Surrogate-model predictions

Calculations on a pair made of an interstitial Cr atom and an interstitial F atom in Si (elemental silicon) with ML-predicted HSE06 (remark: shallow levels aren't counted) yield a transition level ε(2+/0) measured down from the CBM of 0.9 eV.
Calculations on Sn on C's site next to interstitial Cl in C in Fd-3m with ML-estimated HSE06 (remark: shallow levels aren't counted) yield a transition level ε(0/-) measured down from the CBM of 1.19 eV.
With estimated HSE06, we obtain for Ta on Hf's site next to interstitial Ni in monoclinic HfO2 in P21/c (remark: shallow levels aren't counted) a transition level ε(0/-) measured down from the CBM of 0.68 eV.
With ML-predicted HSE06, we obtain for a pair made of an Al-for-Si substitution and a Nb-for-Hf substitution in hafnon (hafnium(IV) silicate) (remark: shallow levels aren't counted) a transition level ε(-/2-) measured down from the CBM of 1.68 eV.
With ML-predicted HSE06, we obtain for Sn on Ga's site next to interstitial Ni in β-Ga2O3 in C2/m (remark: shallow levels aren't counted) a transition level ε(3+/2+) measured down from the CBM of 2.14 eV.
With surrogate HSE06, we obtain for O on C's site next to Ti on Si's site in 3C-SiC in F-43m (remark: shallow levels aren't counted) a transition level ε(+/0) measured down from the CBM of 0.26 eV.
With ML-estimated HSE06, we obtain for a pair made of an Al-for-Si substitution and an interstitial Fe atom in quartz (silicon(IV) oxide) in P3221 (remark: shallow levels aren't counted) a transition level ε(+/0) measured down from the CBM of 4.81 eV.
With ML-predicted HSE06, we obtain for a pair made of an In-for-B substitution and an interstitial C atom in BN (boron nitride) in F-43m (remark: shallow levels aren't counted) a transition level ε(+/0) measured down from the CBM of 3.48 eV.
With surrogate HSE06, we obtain for Nb on Sc's site next to a vacancy of O in cubic Sc2O3 in Ia-3 (remark: shallow levels aren't counted) a transition level ε(+/0) measured down from the CBM of 1.47 eV.
Calculations on a pair made of a Ge-for-W substitution and an Y-for-W substitution in tungstenite (tungsten(IV) sulfide) in P63/mmc with ML-HSE06 (remark: shallow levels aren't counted) yield a transition level ε(-/2-) measured down from the CBM of 0.82 eV.
Calculations on a pair made of a Ba-for-Ge substitution and a N-for-O substitution in tetragonal germanium(IV) oxide with ML-estimated HSE06 (remark: shallow levels aren't counted) yield a transition level ε(3+/+) measured down from the CBM of 2.61 eV.
With ML-predicted HSE06, we obtain for a pair made of a W-for-In substitution and a W-for-In substitution in InGaZnO4 (indium gallium zinc oxide) in P2/m (atomically ordered alloy) (remark: shallow levels aren't counted) a transition level ε(4+/3+) measured down from the CBM of 0.9 eV.
With ML-estimated HSE06, we obtain for a pair made of a Cl-for-O substitution and an Y-for-Ti substitution in rutile (titanium(IV) oxide) (remark: shallow levels aren't counted) a transition level ε(4+/2+) measured down from the CBM of 3 eV.
With ML-predicted HSE06, we obtain for a pair made of a Na-for-Ga substitution and a S-for-As substitution in GaAs (gallium monoarsenide) (remark: shallow levels aren't counted) a transition level ε(0/-) measured down from the CBM of 1.28 eV.
Calculations on Cl on O's site next to Ge on Al's site in α-Al2O3 in R-3c with surrogate HSE06 (remark: shallow levels aren't counted) yield a transition level ε(0/-) measured down from the CBM of 1.02 eV.
Calculations on Mn on Al's site next to a vacancy of Al in wurtzite AlN in P63mc with ML-predicted HSE06 (remark: shallow levels aren't counted) yield a transition level ε(2-/3-) measured down from the CBM of 2.56 eV.